At the ML-r²SCAN+U level, the (121) surface of LaMnDyO5 in Pbam shows a specific surface energy of 1.25 J m-2.
At the ML-r2SCAN level, In4Co3Sr2 in Fmmm, No. 69 shows an E_f of -0.14 eV/atom.